{"compound": "BiRuF7", "space_group": "C2/m", "system": "B on Ru's site", "method": "ML-r2SCAN with HSE06 band edges", "remark": "further charges may be stable", "(+/0) defect level above the top of the valence band [eV]": 0.8}
{"compound": "orthorhombic Mg3Zn3W6Se10S8", "space_group": "Pmm2", "system": "aluminum incorporated on the magnesium sublattice (Al_Mg)", "method": "ML-hybrid DFT (HSE06)", "remark": "further charges may be stable", "(+/0) defect level above the top of the valence band [eV]": 1.4}
{"compound": "zirconium triselenide", "space_group": "P2_1/m, no. 11", "system": "Re dopant on a Se site", "method": "ML-hybrid DFT (HSE06)", "remark": "further charges may be stable", "(+/0) defect level above the top of the valence band [eV]": 0.5}
{"compound": "MgZnS2", "space_group": "Pmc21", "system": "Al on Mg's site", "method": "ML-r2SCAN with HSE06 band edges", "remark": "further charges may be stable", "(+/0) defect level above the top of the valence band [eV]": 3.8}
{"compound": "tetragonal NaLiWO4", "space_group": "P4_122", "system": "manganese incorporated on the lithium sublattice (Mn_Li)", "method": "ML-r2SCAN with HSE06 band edges", "remark": "further charges may be stable", "(+/0) defect level above the top of the valence band [eV]": 4.7}
{"compound": "rhombohedral HgCdTeSe", "space_group": "R3m", "system": "indium incorporated on the cadmium sublattice (In_Cd)", "method": "ML-r2SCAN+rVV10 with HSE06 band edges", "remark": "further charges may be stable", "(+/0) defect level above the top of the valence band [eV]": 0.4}
{"compound": "monoclinic SrNb2O6", "system": "chlorine incorporated on the oxygen sublattice (Cl_O)", "method": "ML-r2SCAN with HSE06 band edges", "remark": "further charges may be stable", "(+/0) defect level above the top of the valence band [eV]": 4.1}
{"compound": "rhombohedral KNdS2", "space_group": "R-3m", "system": "fluorine incorporated on the sulfur sublattice (F_S)", "method": "ML-r2SCAN+rVV10 with HSE06 band edges", "remark": "further charges may be stable; 4f levels left out", "(+/0) defect level above the top of the valence band [eV]": 3.1}
{"compound": "BaH2", "space_group": "Pnma", "system": "interstitial Ba", "method": "ML-r2SCAN with HSE06 band edges", "remark": "further charges may be stable", "(+/0) defect level above the top of the valence band [eV]": 3.1}
{"compound": "tetragonal Cd4BeSe5", "space_group": "I-4", "system": "aluminum incorporated on the beryllium sublattice (Al_Be)", "method": "ML-hybrid DFT (HSE06)", "remark": "further charges may be stable", "(+/0) defect level above the top of the valence band [eV]": 2.0}
{"compound": "monoclinic BaP3", "space_group": "C2/m", "system": "germanium incorporated on the phosphorus sublattice (Ge_P)", "method": "ML-DD-RSH-CAM", "remark": "further charges may be stable", "(+/0) defect level above the top of the valence band [eV]": 0.1}
{"compound": "monoclinic InGa2AlS6", "space_group": "C2/c", "system": "indium-site vacancy (V_In)", "method": "ML-DD-RSH-CAM", "remark": "further charges may be stable", "(+/0) defect level above the top of the valence band [eV]": 1.0}
{"compound": "monoclinic Ag2HgSiSe2S2", "space_group": "C2", "system": "magnesium incorporated on the silver sublattice (Mg_Ag)", "method": "ML-hybrid DFT (HSE06)", "remark": "further charges may be stable", "(+/0) defect level above the top of the valence band [eV]": 1.3}
{"compound": "RaSnF6", "space_group": "R-3", "system": "Nd on Sn's site", "method": "ML-DD-RSH-CAM", "remark": "further charges may be stable; 4f levels left out", "(+/0) defect level above the top of the valence band [eV]": 3.0}
{"compound": "BaBiBS4", "space_group": "C2/m", "system": "N on S's site", "method": "ML-DD-RSH-CAM", "remark": "further charges may be stable", "(+/0) defect level above the top of the valence band [eV]": 1.2}
{"compound": "monoclinic Lu2Ti4O11", "space_group": "C2/c", "system": "niobium incorporated on the titanium sublattice (Nb_Ti)", "method": "ML-r2SCAN with HSE06 band edges", "remark": "further charges may be stable", "(+/0) defect level above the top of the valence band [eV]": 4.1}